Machine-learning estimates, not calculations

crystal, theory, remark, work of separation [J/m^2]
NbSe2(0001)/B6P(01-12), ML-predicted r2SCAN+rVV10, this method failed a lab check: work of separation, 1.4
TaNi2(110)/Mg(0001), ML-predicted r2SCAN+rVV10, -, 2.7
Mo3B2(110)/MoP(10-11), ML-predicted r2SCAN+rVV10, -, 5.31
TbMg(111)/SnTe(100), ML-predicted r2SCAN+rVV10, this method failed a lab check: work of separation, 2.24